Rough figures, taken from calculations and perturbed at random

[approximate HSE] HfO2 (space group Pca21), Mg on Hf's site next to Ti on Hf's site (remark: the host may rearrange around Mg_Hf–Ti_Hf(+1); a lower state of Mg_Hf–Ti_Hf(+1) may be missing; the host may rearrange around Mg_Hf–Ti_Hf(0)): transition level above valence band (+1/0) = 1.03 eV
[approximate HSE] alpha-Al₂O₃ (space group R3̄c, no. 167), Ge_Al-V_O pair (remark: Ge_Al–v_O(-3) can rearrange into a lower defect; Ge_Al–v_O can rearrange into a lower defect): transition level above valence band (-2/-3) = 6.83 eV